| crystal | space group | system | method | remark | result |
|---|---|---|---|---|---|
| YGaO3 | No. 174 | T = 300 K | ML-DFT (r2SCAN) | - | isotopically pure lattice thermal conductivity 10 W/(m K) |
| amorphous Fe70Bi17La13 oxide | - | - | ML-DFT (r2SCAN) | a learned potential made the glass | static dielectric constant 19 |
| HfO2 (hafnium oxide) | No. 29 | samarium substituting for hafnium (SmHf) | ML-PBE0 | further charges may be stable; 4f levels left out | transition level above valence band (+1/0) 0.8 eV |
| VInGaAgS6 | P-1 | - | ML-r2SCAN+rVV10 | - | formation energy -0.7 eV/atom |
| corundum-structured Ga2O3 (11−20)–Co (0001) interface | - | - | ML-r2SCAN+rVV10 | this method failed a lab check | work of separation 1.7 J/m² |
| Fm-3m HfN(100) on P21/c LaTaO4(100) | - | - | ML-r2SCAN+rVV10 | this method failed a lab check | work of separation 1.5 J/m² |
| tetragonal FePt (100) on enargite-type Cu3PSe4 (010) | - | - | ML-r2SCAN+rVV10 | this method failed a lab check | work of separation 2.2 J/m² |
| Ba2LuGaTe5 | Cmc21 | - | ML-r2SCAN+rVV10 | - | mean electron effective mass 0.24 m_e |